To the reader: each result here is what a machine-learned model estimates the named functional would give, not a calculation or measurement. Some random noise has been added.

With the estimated HSE06 functional, the binding energy (positive if they attract) (between neutral defects) for interstitial Au next to substitutional Ni (Au_i–Ni_Ge) in germanium works out to 1.5 eV.
The estimated HSE06 prediction for the total binding energy (neutral cluster relative to all its separate neutral parts, positive if bound) of the MgBi2V complex in α-Ge is 4.71 eV.
For a system consisting of an As substitutional on Si adjacent to a Se substitutional on Si (AsSi–SeSi) in zinc-blende Si0.5Ge0.5 (F-43m, No. 216, an ordered alloy), the estimated HSE06 E_bind (isolated defects minus complex) for neutral pair from neutral constituents is 0.1 eV.
For the total neutral-cluster binding energy of a vacancy whose nearest neighbours include one P and one Se in Ge, estimated HSE06 yields 3.8 eV.
Result for gold at an interstitial site paired with sulfur at an interstitial site in zinc-blende Si0.5Ge0.5 (alloy in an ordered configuration), estimated HSE06 level, pair binding energy (neutral defects, positive = bound): 1.2 eV.
What does estimated HSE06 give for the incremental binding energy (separate cluster and interstitial minus the combined complex, all neutral) of one chlorine atom in an interstitial position held at the Zn2V complex in diamond cubic Si (Fd-3m)? 4.19 eV.
Estimated interstitial-to-cluster binding energy for diamond-cubic Ge (Fd-3m) containing interstitial niobium attached to a vacancy whose nearest neighbours include four S (remark: all defects neutral) (estimated HSE06): about 2.29 eV.
